Surrogate-model predictions

| Compound | Method | Remark | Work per unit area to separate the interface into two free surfaces [J/m^2] |
|---|---|---|---|
| hexagonal LaZn$_5$ (10-10)/rhombohedral KYS$_2$ (10-14) junction | ML-estimated r²SCAN+rVV10 | this method failed a lab check: work of separation | 0.9 |
| orthorhombic IrSi (010)/α-Ga (111) junction | ML-estimated r²SCAN+rVV10 | - | 2.6 |